Estimated by a model fitted to DFT

zinc blende ZnS (F-43m), bismuth interstitial migration, singly negative
functional: ML-estimated HSE06 hybrid DFT
migration barrier: 0.92 eV

HfZrO4 (Pc), Sc on Zr's site next to interstitial Cu, an ordered alloy
functional: ML-HSE06 hybrid DFT
E<sub>bind</sub> (positive = bound) for (Sc<sub>Zr</sub>-Cu<sub>i</sub>)<sup>•</sup> formed from Sc<sub>Zr</sub>′ + Cu<sub>i</sub><sup>••</sup>: 0.66 eV

4H-SiC (P63mc), B on Si's site next to Zr on C's site
functional: ML-estimated HSE06 hybrid DFT
E<sub>bind</sub> (positive = bound) for (B<sub>Si</sub>-Zr<sub>C</sub>)<sup>•••</sup> formed from B<sub>Si</sub><sup>×</sup> + Zr<sub>C</sub><sup>•••</sup>: 2.72 eV

zinc-blende GaAs (F$\bar{4}$3m, cubic), antisite As on the Ga sublattice paired with a Br atom occupying an As lattice site
functional: ML-estimated HSE06 hybrid DFT
E<sub>bind</sub> (positive = bound) for (As<sub>Ga</sub>-Br<sub>As</sub>)<sup>×</sup> formed from As<sub>Ga</sub><sup>×</sup> + Br<sub>As</sub><sup>×</sup>: 1.15 eV

wurtzite beryllium oxide (P6<sub>3</sub>mc), phosphorus interstitial migration, singly positive
functional: ML-predicted r2SCAN meta-GGA
migration barrier: 1.62 eV

zinc blende gallium antimonide, (H<sub>i</sub>–Fe<sub>i</sub>) defect complex
functional: ML-HSE06 hybrid DFT
E<sub>bind</sub> (positive = bound) for (Fe<sub>i</sub>-H<sub>i</sub>)′ formed from Fe<sub>i</sub><sup>×</sup> + H<sub>i</sub>′: 0.43 eV

θ-alumina (C2/m), vacancy-assisted diffusion of substitutional carbon on aluminum sites, doubly negative
functional: surrogate r2SCAN meta-GGA
migration barrier: 3.49 eV

h-boron nitride, (V<sub>N</sub>–Zr<sub>B</sub>) defect complex
functional: ML-HSE06 hybrid DFT
E<sub>bind</sub> (positive = bound) for (Zr<sub>B</sub>-V<sub>N</sub>)<sup>×</sup> formed from Zr<sub>B</sub><sup>×</sup> + V<sub>N</sub><sup>×</sup>: 4.83 eV

zinc-blende GaP (F-43m), Zn on Ga's site next to interstitial K
functional: ML-estimated HSE06 hybrid DFT
E<sub>bind</sub> (positive = bound) for (Zn<sub>Ga</sub>-K<sub>i</sub>)<sup>×</sup> formed from Zn<sub>Ga</sub>′ + K<sub>i</sub><sup>•</sup>: 0.5 eV

bixbyite indium oxide, (Li<sub>In</sub>–Al<sub>In</sub>) defect complex
functional: estimated HSE06 hybrid DFT
E<sub>bind</sub> (positive = bound) for Fermi energy at mid-gap: 0.21 eV

monoclinic HfO2 (P21/c), Fe on Hf's site next to Nb on Hf's site
functional: ML-predicted HSE06 hybrid DFT
remark: shallow levels aren't counted
E(2-/3-) - E<sub>VBM</sub>: 4.99 eV

diamond-cubic silicon (Fd-3m), hafnium interstitial migration, net charge +4
functional: ML-r2SCAN meta-GGA
migration barrier: 1.93 eV

rutile germanium dioxide, (Be<sub>i</sub>–Sb<sub>Ge</sub>) defect complex
functional: surrogate HSE06 hybrid DFT
E<sub>bind</sub> (positive = bound) for neutral pair from neutral constituents: 0.02 eV

wurtzite aluminum nitride, (Cr<sub>i</sub>–Ga<sub>Al</sub>) defect complex
functional: surrogate HSE06 hybrid DFT
remark: shallow levels aren't counted
E(3+/2+) - E<sub>VBM</sub>: 0.52 eV

tetragonal strontium titanate (I4/mcm), (Ga<sub>Sr</sub>–Fe<sub>Ti</sub>) defect complex
functional: ML-estimated HSE06 hybrid DFT
E<sub>bind</sub> (positive = bound) for (Fe<sub>Ti</sub>-Ga<sub>Sr</sub>)′ formed from Fe<sub>Ti</sub>′′ + Ga<sub>Sr</sub><sup>•</sup>: 0.2 eV

zinc blende SiGe, (F<sub>i</sub>–Hf<sub>Si</sub>) defect complex, compositionally ordered alloy
functional: ML-predicted HSE06 hybrid DFT
E<sub>bind</sub> (positive = bound) for (Hf<sub>Si</sub>-F<sub>i</sub>)<sup>•</sup> formed from Hf<sub>Si</sub><sup>×</sup> + F<sub>i</sub><sup>•</sup>: 0.47 eV

zinc blende cadmium telluride (F-43m), hafnium interstitial migration, net charge +4
functional: surrogate r2SCAN meta-GGA
migration barrier: 1.48 eV

diamond-cubic carbon (Fd-3m), oxygen interstitial migration, net charge 0
functional: ML-predicted HSE06 hybrid DFT
migration barrier: 3.48 eV

hexagonal La2O3 (P-3m1), As on O's site next to interstitial Ni
functional: ML-HSE06 hybrid DFT
E<sub>bind</sub> (positive = bound) for (As<sub>O</sub>-Ni<sub>i</sub>)<sup>•••••</sup> formed from As<sub>O</sub><sup>•••</sup> + Ni<sub>i</sub><sup>••</sup>: -0.14 eV

anatase titanium dioxide, (Co<sub>i</sub>–Cl<sub>i</sub>) defect complex
functional: surrogate HSE06 hybrid DFT
remark: shallow levels aren't counted
E(4+/3+) - E<sub>VBM</sub>: 1.42 eV

wurtzite gallium nitride (P6<sub>3</sub>mc), (F<sub>i</sub>–Co<sub>i</sub>) defect complex
functional: surrogate HSE06 hybrid DFT
remark: shallow levels aren't counted
E(2+/+) - E<sub>VBM</sub>: 0.61 eV

β-Ga2O3 (C2/m), B on Ga's site next to C on O's site
functional: ML-estimated HSE06 hybrid DFT
remark: shallow levels aren't counted
E(0/-) - E<sub>VBM</sub>: 3.86 eV

α-quartz silica, (Lu<sub>Si</sub>–Ag<sub>Si</sub>) defect complex
functional: estimated HSE06 hybrid DFT
E<sub>bind</sub> (positive = bound) for (Ag<sub>Si</sub>-Lu<sub>Si</sub>)<sup>×</sup> formed from Ag<sub>Si</sub><sup>×</sup> + Lu<sub>Si</sub><sup>×</sup>: 1.69 eV

2H-molybdenum disulfide (P6<sub>3</sub>/mmc), (Na<sub>Mo</sub>–As<sub>Mo</sub>) defect complex
functional: surrogate HSE06 hybrid DFT
E<sub>bind</sub> (positive = bound) for (As<sub>Mo</sub>-Na<sub>Mo</sub>)′′ formed from As<sub>Mo</sub>′ + Na<sub>Mo</sub>′: 0.76 eV

cuprite (cuprous oxide), (Te<sub>O</sub>–S<sub>O</sub>) defect complex
functional: ML-predicted HSE06 hybrid DFT
E<sub>bind</sub> (positive = bound) for Fermi energy at the conduction band edge: 0.06 eV

beta-Si3N4 (P63/m), Mg on Si's site next to interstitial N
functional: estimated HSE06 hybrid DFT
E<sub>bind</sub> (positive = bound) for (Mg<sub>Si</sub>-N<sub>i</sub>)<sup>•</sup> formed from Mg<sub>Si</sub><sup>×</sup> + N<sub>i</sub><sup>•</sup>: 2.56 eV

monoclinic ZrO2 (P21/c), S on O's site next to Ti on Zr's site
functional: ML-predicted HSE06 hybrid DFT
E<sub>bind</sub> (positive = bound) for (S<sub>O</sub>-Ti<sub>Zr</sub>)<sup>••</sup> formed from S<sub>O</sub><sup>••</sup> + Ti<sub>Zr</sub><sup>×</sup>: 0.79 eV

ordered crystalline IGZO (P2/m), tantalum interstitial migration, doubly positive
functional: ML-r2SCAN meta-GGA
migration barrier: 1.12 eV

rhombohedral yttrium oxyfluoride (R-3m), vacancy-assisted diffusion of substitutional lanthanum on yttrium sites, triply negative
functional: ML-r2SCAN meta-GGA
migration barrier: 3.16 eV

zinc blende ZnSe (F-43m), (Zr<sub>Zn</sub>–Ga<sub>Zn</sub>) defect complex
functional: ML-predicted HSE06 hybrid DFT
remark: shallow levels aren't counted
E(3+/+) - E<sub>VBM</sub>: 1.5 eV

MgO (Fm-3m), Sc on Mg's site next to Y on Mg's site
functional: estimated HSE06 hybrid DFT
remark: shallow levels aren't counted
E(0/-) - E<sub>VBM</sub>: 6.43 eV

zircon (ZrSiO<sub>4</sub>), (Co<sub>i</sub>–N<sub>O</sub>) defect complex
functional: surrogate HSE06 hybrid DFT
E<sub>bind</sub> (positive = bound) for (N<sub>O</sub>-Co<sub>i</sub>)<sup>•••</sup> formed from N<sub>O</sub><sup>•</sup> + Co<sub>i</sub><sup>••</sup>: 0.23 eV